Predictions of a model fitted to DFT for real and hypothetical materials (not simulated directly):

## C13H14MnNO3 (C2)
ML-DFT (r2SCAN) results
optical dielectric constant: 2.82